Estimates for ideal, clean interfaces

crystal & theory & remark & result \\
\hline
Tl (0001)/fluorite-structured ThO2 (110) stack & surrogate r2SCAN+rVV10 & this method failed a lab check: a work of adhesion's change between two substrates & interface separation energy 0.63 J m⁻² \\
Ce (001)/lithium niobate-structured LiTaO3 (10−10) stack & surrogate r2SCAN+rVV10 & this method failed a lab check: a work of adhesion's change between two substrates & interface separation energy 1.79 J m⁻² \\
film of tetragonal Ta4N5 (100) on hexagonal Os (10-10) & surrogate r2SCAN+rVV10 & - & work of separation per unit area 3.71 J m⁻² \\
film of cubic Cu (110) on trigonal GaPO4 (10-12) & surrogate r2SCAN+rVV10 & this method failed a lab check: work of separation & work of separation per unit area 1.54 J m⁻² \\
film of tetragonal V3B2 (100) on tetragonal AgLaOS (001) & surrogate r2SCAN+rVV10 & this method failed a lab check: work of separation & work of separation per unit area 3.08 J m⁻² \\
Cmcm BaZnOS(011) on Pnma BiCuS2(100) & surrogate r2SCAN+rVV10 & - & work of separation per unit area 0.81 J m⁻² \\
film of orthorhombic RbO (011) on rhombohedral GaF3 (0001) & surrogate r2SCAN+rVV10 & - & work of separation per unit area 0.84 J m⁻² \\
film of cubic TaC (100) on orthorhombic CaZrO3 (100) & surrogate r2SCAN+rVV10 & this method failed a lab check: work of separation & work of separation per unit area 1.83 J m⁻² \\
film of cubic PtIn2 (110) on cubic CaF2 (110) & surrogate r2SCAN+rVV10 & this method failed a lab check: work of separation & work of separation per unit area 0.42 J m⁻² \\
TiAl (101)/β-YF3-structured YF3 (001) stack & surrogate r2SCAN+rVV10 & this method failed a lab check: a work of adhesion's change between two substrates & interface separation energy 0.74 J m⁻² \\
F-43m GaAs(111)A on F-43m InP(111)B & surrogate r2SCAN+rVV10 & - & work of separation per unit area 2.37 J m⁻² \\
film of cubic Co2MnGa (111) on cubic NdCd (110) & surrogate r2SCAN+rVV10 & - & work of separation per unit area 3.14 J m⁻² \\